| crystal | space group | theory | resistivity × MFP, worst axis [×10⁻¹⁶ Ω m²] |
|---|---|---|---|
| Bi2Rh4Ca | P42/mnm, tetragonal | ML-DFT (r2SCAN) | 27.7 |
| Au4Cu3Pt | C2/m, monoclinic | ML-DFT (r2SCAN) | 12.2 |